Q: What does ML-r2SCAN+rVV10 give for Ca4In2Te2S5(001) (P4/mbm, tetragonal)?
A: The directionally averaged tensile surface stress is 0.1 N/m.

Q: What does ML-r2SCAN meta-GGA give for Ti9C6Sb2 (P-62m, hexagonal)?
A: The CIE L* is 74.